Estimates from a network trained on simulations for possibly hypothetical materials (not first-principles results)

ML-r2SCAN with hybrid band edges predicts that amorphous Nd0.7Dy0.3O1.5 on GaN (remark: a learned potential made the glass; this method failed a lab check; 4f levels left out) has a conduction-edge offset (barrier for electrons) of 1.3 eV.

ML-hybrid DFT (HSE06) predicts that Lu3Zr21CoN12O30 in P21 has an estimated E$_{gap}$ of 2.6 eV.

ML-r2SCAN with HSE06 band edges predicts that interstitial Ti (Ti$_{i}$) in Sr$_2$TiO$_4$ in Pnma, #62 (optimal growth conditions for forming the defect) (remark: further charges may be stable) has an energy of defect formation with the Fermi level at the gap centre of 0.1 eV.

an ML model of the study of adsorption in HSE06 (starting from r2SCAN's structures) predicts that the HfIn$_2$Sn (111) surface in P4/mmm, #123 has a ΔE_H* (HSE06) of -0.2 eV.

ML-DFT (r2SCAN) predicts that HfAuIn in F-43m, #216 has a r2SCAN high-frequency relative permittivity of 20.

ML-r2SCAN+rVV10 with HSE06 band edges predicts that Cu(111) on CuAlO2(01−12) (delafossite structure) has a φ$_{Bn}$ of 1.7 eV.

ML-r2SCAN+rVV10 predicts that amorphous Sn69Ga28In3 oxide (remark: a learned potential made the glass) has a volumetric mass density of 6.3 g/cm³.

ML-DFT (r2SCAN) gives a largely disordered Al$_3$Cu gate on a-Al$_2$O$_3$, with 2 interfacial O atoms per nm² (remark: a learned potential made the glass; this method failed a lab check) an effective metal work function of 3.5 eV.

ML-DFT (r2SCAN) predicts that amorphous B52Ti27Ta18Zr3 oxide (remark: a learned potential made the glass) has an ε$_s$ of 11.

ML-DFT (r2SCAN) gives ScMgAuSi in F-43m, #216 an estimated E$_{gap}$ of 0.0 eV.

ML-DFT (r2SCAN) predicts that Rh$_2$Ir$_2$Pt in I4/mmm, #139 has an estimated E$_{gap}$ of 0.0 eV.

ML-r2SCAN and HSE06 predicts that Na$_2$MgSiO$_4$ in Pna2$_1$, #33 has a static dielectric constant κ of 5.6.